interface between Ir(001) and LaAlO3(10−10) by ML-r2SCAN+rVV10 (remark: this method failed a lab check) => effective work of adhesion min(W_sep, 2γ_metal) 1.50 J m-2
interface between Au(001) and LaGaO3(010) by ML-r2SCAN+rVV10 (remark: this method failed a lab check) => effective work of adhesion min(W_sep, 2γ_metal) 1.47 J m-2
interface between Na(110) and PtCoO2(01−12) by ML-r2SCAN+rVV10 (remark: this method failed a lab check) => effective work of adhesion min(W_sep, 2γ_metal) 0.57 J m-2
interface between TiN(001) and TaB(101) by ML-r2SCAN+rVV10 (remark: this method failed a lab check) => effective work of adhesion min(W_sep, 2γ_metal) 2.51 J m-2
interface between Na(110) and baddeleyite-type ZrO2(111) by ML-r2SCAN+rVV10 (remark: this method failed a lab check) => effective work of adhesion min(W_sep, 2γ_metal) 0.51 J m-2
Pt(001) on TaN(110) (rock salt structure) by ML-r2SCAN+rVV10 (remark: this method failed a lab check) => effective work of adhesion min(W_sep, 2γ_metal) 4.73 J m-2
interface between CuPd(110) and WB(110) by ML-r2SCAN+rVV10 (remark: this method failed a lab check) => effective work of adhesion min(W_sep, 2γ_metal) 3.69 J m-2
Sb(0001) on YF3(010) (β-YF3 structure) by ML-r2SCAN+rVV10 (remark: this method failed a lab check) => effective work of adhesion min(W_sep, 2γ_metal) 0.217 J m-2
interface between Ni(001) and B-terminated MgB2(0001) by ML-r2SCAN+rVV10 (remark: this method failed a lab check) => effective work of adhesion min(W_sep, 2γ_metal) 5.4 J m-2
Ru(0001) on Ta-ended Ta2N(10−11) (ε-Fe2N structure) by ML-r2SCAN+rVV10 (remark: this method failed a lab check) => effective work of adhesion min(W_sep, 2γ_metal) 5.3 J m-2
interface between Mo(110) and LaOBr(001) by ML-r2SCAN+rVV10 (remark: this method failed a lab check) => effective work of adhesion min(W_sep, 2γ_metal) 0.61 J m-2
Li(110) on IrO2(110) (rutile structure) by ML-r2SCAN+rVV10 (remark: this method failed a lab check) => effective work of adhesion min(W_sep, 2γ_metal) 1.32 J m-2